Q: What does ML-r2SCAN and r2SCAN+rVV10 give for RhI (space group P4₂/ncm, tetragonal)?
A: The optical birefringence is 0.684.

Task: estimate the ML-HSE06 hybrid DFT result for Mg₄HfN₄ (space group R3, rhombohedral).
Answer: optical birefringence 0.038

Q: What does ML-HSE06 hybrid DFT give for ordered Sn₀.₂₅Ge₀.₅Si₀.₂₅ (space group I4̄2d, tetragonal)?
A: The optical birefringence is 0.020.

Task: estimate the ML-HSE06, of the electrons alone, at long wavelengths result for Cd3Y4O9 (space group R3).
Answer: optical birefringence 0.015

Task: estimate the ML-r2SCAN+U and HSE06 result for Na2BaCl4 (space group P63/mcm).
Answer: optical birefringence 0.024

Q: What does ML-r2SCAN, of the electrons alone, at long wavelengths give for Ti₂PoO₆ (space group C2, monoclinic)?
A: The optical birefringence is 0.159.

Task: estimate the ML-r2SCAN+U and HSE06 result for CoZnAs₂O₇ (space group P1, triclinic).
Answer: optical birefringence 0.048

Q: What does ML-HSE06 hybrid DFT give for Sr3Nd4O9 (space group R32)?
A: The optical birefringence is 0.023.

Q: What does ML-HSE06 hybrid DFT give for V₆Cu₁₁O₂₆ (space group P1̄, triclinic)?
A: The optical birefringence is 0.144.

Q: What does ML-HSE06 hybrid DFT give for P₃₀Ir₄Ru₂Pt₉ (space group Pc, monoclinic)?
A: The optical birefringence is 0.102.

Task: estimate the ML-HSE06 hybrid DFT result for GeTiO₄ (space group P2/c, monoclinic).
Answer: optical birefringence 0.156

Task: estimate the ML-r2SCAN and r2SCAN+rVV10 result for Sr9ZnSnTe9As18 (space group C2/c).
Answer: optical birefringence 0.289

Task: estimate the ML-HSE06 hybrid DFT result for Ti₂Ga₂O₇ (space group C2/m, monoclinic).
Answer: optical birefringence 0.094

Q: What does ML-r2SCAN+U and HSE06 give for PtLiKO₂ (space group C2/m, monoclinic)?
A: The optical birefringence is 0.497.

Q: What does ML-HSE06 hybrid DFT give for Fe3Nb2O8 (space group P-1)?
A: The optical birefringence is 0.134.

Task: estimate the ML-HSE06 hybrid DFT result for Cs₂KSiRuO₆ (space group P4/m, tetragonal).
Answer: optical birefringence 0.174